Calculated results with some random noise added

Calculations on the nearest-neighbour configuration of substitutional Mg on the Si site and the F-on-O substitution in α-quartz SiO2 in P3221 with approximate HSE06 yield a ε(0/-1) referenced to the valence band edge of 1.71 eV.

Calculations on gallium replacing an aluminum atom paired with a missing nitrogen atom in wurtzite AlN with approximate HSE06 yield a position of the +2/+1 level above the VBM of 0.64 eV.

Calculations on the 1NN complex of N on the Te sublattice with N on the Te sublattice in zinc-blende ZnTe with approximate HSE06 (remark: the host may rearrange around N_Te–N_Te(+2)) yield an energy of the +2/-2 transition above the valence band top of 0.84 eV.

Calculations on Ge on Ga's site next to a vacancy of Ga in wurtzite GaN in P63mc with approximate HSE06 yield a ε(0/-1) − E_V of 1.74 eV.

Calculations on a nearest-neighbor pair of a H interstitial and Be substituting for Ga in cubic GaAs with approximate HSE06 (remark: at or just beyond a band edge in HSE06) yield a 0/-2 thermodynamic level (from VBM) of 1.64 eV.

With approximate HSE06, we obtain for a complex of the Mg_Sc substitutional defect and substitutional Al on the Sc site at nearest-neighbour separation in cubic Sc2O3 in Ia-3 (remark: the host may rearrange around Al_Sc–Mg_Sc(+1)) a ε(+1/0) referenced to the valence band edge of 0.74 eV.

Calculations on the F_C-V_C complex in 4H-SiC in P63mc with approximate HSE06 (remark: at or just beyond a band edge in HSE06) yield a position of the +4/+3 level above the VBM of 0.18 eV.

Calculations on In on Ga's site next to interstitial H in β-Ga2O3 with approximate HSE06 (remark: at or just beyond a band edge in HSE06) yield a +1/-1 ionization level above the VBM of 4.8 eV.